Approximate values: calculated results with some random noise added.

Method: approximate r²SCAN+rVV10 with HSE06 band edges; property: valence band discontinuity ΔEv (positive if higher in the film); structure: Ba2ZnN2(001) (I4/mmm) with a Ca4P2O(001) (I4/mmm) overlayer; value: 0.2 eV.
The table lists the approximate r²SCAN+rVV10 with HSE06 band edges valence band discontinuity ΔEv (positive if higher in the film) for SrGd2O4(100) (Pnma) with a WSe2(0001) (P6_3/mmc) overlayer (remark: 4f levels left out) as about 0.11 eV.
What does approximate r²SCAN+rVV10 with HSE06 band edges give for the valence band discontinuity ΔEv (positive if higher in the film) of SnO2(110) (P4_2/mnm) with a MgGeP2(110) (I-42d) overlayer? about 2.3 eV.
Approximate r²SCAN+rVV10 with HSE06 band edges predicts the valence band discontinuity ΔEv (positive if higher in the film) for AlTaO4(001) (Pbcn) with a MgF2(101) (P4_2/mnm) overlayer to be -2.06 eV.
The valence band discontinuity ΔEv (positive if higher in the film) obtained with approximate r²SCAN+rVV10 with HSE06 band edges for InSe(0001) (P-6m2) with a Si2N2O(110) (Cmc2_1) overlayer is -0.98 eV.
This section concerns InGaP2(100) (P-4m2) [zincblende (110)] with a Si(100) (Fd-3m) overlayer, whose valence band discontinuity ΔEv (positive if higher in the film) in approximate r²SCAN+rVV10 with HSE06 band edges is 0.41 eV.
Approximate r²SCAN+rVV10 with HSE06 band edges predicts the valence band discontinuity ΔEv (positive if higher in the film) for BN(110) (F-43m) with a ZnPdF6(01-12) (R-3) overlayer to be -1.9 eV.
The short answer is that the approximate r²SCAN+rVV10 with HSE06 band edges valence band discontinuity ΔEv (positive if higher in the film) for VFeSb(110) (F-43m) with a NaErS2(10-14) (R-3m) overlayer (remark: 4f levels left out) is about -1.83 eV.
For Ag2BaS2(0001) (P-3m1) with an InAs(111)A (F-43m) overlayer, the approximate r²SCAN+rVV10 with HSE06 band edges valence band discontinuity ΔEv (positive if higher in the film) is 0.34 eV.
In the case of Y2Ge2O7(100) (P4_32_12) with an InSe(0001) (P6_3/mmc) overlayer, the valence band discontinuity ΔEv (positive if higher in the film) from approximate r²SCAN+rVV10 with HSE06 band edges is about 3.93 eV.
The approximate r²SCAN+rVV10 with HSE06 band edges number for the valence band discontinuity ΔEv (positive if higher in the film) of CsBr(100) (Pm-3m) with a LaP(100) (Fm-3m) overlayer is about 3.74 eV.
Question: For InP(100) (F-43m) with a MgO(100) (Fm-3m) overlayer, what is the valence band discontinuity ΔEv (positive if higher in the film) in approximate r²SCAN+rVV10 with HSE06 band edges? Answer: -2.69 eV.
Question: For CaAgP(10-10) (P-62m) with a CdS(111)A (F-43m) overlayer, what is the valence band discontinuity ΔEv (positive if higher in the film) in approximate r²SCAN+rVV10 with HSE06 band edges? Answer: -2.30 eV.
The entry for P-4m2 AlGaAs2(100) [zincblende (110)] on Ibam SiSe2(010) records the approximate r²SCAN+rVV10 with HSE06 band edges valence band discontinuity ΔEv (positive if higher in the film) as about 0.73 eV.
The entry for ZnTe(110) (F-43m) with a SnS(100) (Pnma) overlayer records the approximate r²SCAN+rVV10 with HSE06 band edges valence band discontinuity ΔEv (positive if higher in the film) as 0.31 eV.
Within approximate r²SCAN+rVV10 with HSE06 band edges, the valence band discontinuity ΔEv (positive if higher in the film) for MnTe(10-10) (P6_3/mmc) with a ZrSiO4(100) (I4_1/amd) overlayer comes to -4.51 eV.
